# Output of a DFT surrogate for materials that may not exist (not calculations)

Calculations on a substitutional Si impurity at the Al site in Al₂Te₃ (P4₂/mnm, tetragonal) (growth conditions giving the lowest defect formation energy) with ML-r2SCAN with HSE06 band edges (remark: further charges may be stable) yield a defect formation energy at mid-gap of 0.94 eV.